- Ba3Cu23 (space group #223): ML-r2SCAN elastic stiffness constant C44 31.0 GPa